Within ML-r2SCAN, AuSb$_6$Sn$_2$ (I4/mmm) is found to have a plasma frequency of 6.27 eV. indium in iridium at 450 K was studied in ML-r2SCAN, where its free energy of segregation to grain boundaries equals -0.82 eV. Within ML-HSE06, amorphous Al45Ga36La19 oxide (remark: a learned potential made the glass) is found to have a predicted gap with tail states of 4.91 eV. Within ML-r2SCAN, CaHg$_2$STe$_2$ (C2/c) is found to have a predicted band gap of 1.22 eV. The (01-12) surface of CuTcO4 (P3121) was studied in ML-r²SCAN+U+rVV10, where its surface energy equals 0.27 J/m². Ag$_2$Br$_4$Ge (Cm) was studied in ML-HSE06 with spin-orbit coupling where it matters, averaged at 300 K, over all directions, where its mean hole mass in HSE06 equals 0.79 mₑ. Within ML-r2SCAN, the PbPo$_3$Sn$_2$ (001) surface (I4/mmm) is found to have a work function of 4.03 eV. Within ML-HSE06, As on Hf's site in Li2CdHfS4 (I-4) (remark: further charges may be stable) is found to have a transition level above valence band (+1/0) of 2.01 eV. Manganese replacing zinc in ZnCO$_3$ (zinc carbonate) (R$\bar{3}$c) was studied in ML-r²SCAN with HSE06 band edges (remark: further charges may be stable), where its transition level above valence band (+1/0) equals 1.83 eV. non-crystalline SiAlCaO$_x$N$_y$ (Si:Al:Ca = 82:11:7, O:N = 44:56) was studied in ML-r²SCAN+rVV10 (remark: a learned potential made the glass), where its density equals 2.84 g/cm³. Within ML-r²SCAN with HSE06 band edges, F on O's site in B6TeO12 (R-3) (remark: further charges may be stable) is found to have a transition level above valence band (0/-1) of 3.78 eV. Se on Rb's site in Rb3GeSe3 (C2/c) (in the growth that favours it most) was studied in ML-r²SCAN+rVV10 with HSE06 band edges (remark: further charges may be stable), where its formation energy with Fermi level in mid gap equals 1.32 eV.